Ir20Fe5Ga10In2Mg3 (Pm)
functional: ML-DFT-r2SCAN
plasma frequency: 3.37 eV

amorphous Co22B54Fe16Ta8
functional: ML-DFT-r2SCAN
remark: a learned potential made the glass; the modulus is about 15% above a fully relaxed glass's
Young's modulus: 240 GPa

ZnRu2Ga (P4/mmm)
functional: ML-DFT-r2SCAN
formation energy: -0.17 eV/atom

Hg0.6875Mg0.3125Se/Zn0.375Mg0.625Se0.375Te0.625 on Hg0.1875Mg0.8125Se(110)
functional: ML-HSE06 + spin-orbit coupling
remark: this method failed a lab check
electron barrier from the first layer into the second: 1.66 eV

La3AuGeS7 (P63)
functional: ML-DFT-r2SCAN
mean lattice thermal conductivity with one isotope of each element at 300 K by the Boltzmann equation in r2SCAN: 2.24 W/(m K)

aluminum orthoborate (R-3c), (01-12)-oriented surface, from the bulk band edges
functional: ML-DFT-HSE06
ionization energy: 9.71 eV

ZrW2(111) deposited on SnO2(100), fit 2
functional: ML-r2SCAN+rVV10 with HSE06 band edges
remark: this method failed a lab check
electron barrier: -0.56 eV

Ce(111) on TiO2(101) (rutile structure)
functional: ML-r2SCAN+rVV10
remark: this method failed a lab check
work of separation: 2.52 J/m²

HfZnLa2O6 (P2_1/c), oxygen vacancy
functional: ML-r2SCAN with HSE06 band edges
remark: further charges may be stable
transition level above valence band (+1/0): 3.40 eV

C10H12O8 (P-1)
functional: ML-r2SCAN+rVV10
remark: without LO-TO splitting
highest zone-center phonon frequency: 3336 cm-1

Sn2Ti2N (P6_3/mmc), neutral tin vacancy, tin-rich environment
functional: ML-DFT-r2SCAN
formation energy: 0.72 eV

a-Te-Se-Ge-As (35 at.% Se, 17 at.% Ge and 10 at.% As, balance Te)
functional: ML-r2SCAN+D3
remark: a learned potential made the glass
estimated gap without tail states: 1.26 eV

neodymium(III) oxide (P-42_1c)
functional: ML-DFT-HSE06
electronic permittivity: 4.04

Hg2Ni3Mg (I4_1/amd), (001)-oriented surface
functional: ML-DFT-r2SCAN
work function: 4.29 eV

La6GeTe5 (C2/m), (10-1) surface
functional: an ML model of the study of adsorption in HSE06+D4 (starting from r2SCAN's structures)
adsorption energy of H by HSE06+D4: -0.12 eV

PrPt2(110) deposited on MgWO4(010)
functional: ML-r2SCAN+rVV10 with HSE06 band edges
remark: this method failed a lab check; 4f levels left out
electron barrier: 0.50 eV